Machine-learning estimates (not calculations)

ML-r2SCAN run on Fe3Ge3Ni2 in C2/c finished: modulus of rigidity (G) = 61 GPa
ML-r2SCAN run on La5Cd4Cr in P4/mmm, tetragonal finished: modulus of rigidity (G) = 19.5 GPa
ML-r2SCAN run on Sr2PdAu3 in Pmm2 finished: modulus of rigidity (G) = 19.1 GPa
ML-r2SCAN run on Sb2AgAl7 in P-4m2 finished: modulus of rigidity (G) = 28.4 GPa
ML-r2SCAN run on TiY2O4 in C2/m finished: modulus of rigidity (G) = 68 GPa
ML-r2SCAN run on YWNi in P-6m2, hexagonal finished: modulus of rigidity (G) = 46.7 GPa
ML-r2SCAN run on CaPd5Ge3 in Cmcm, orthorhombic finished: modulus of rigidity (G) = 34.9 GPa
ML-r2SCAN run on AlIn3GaAu14 in R32 finished: modulus of rigidity (G) = 17.2 GPa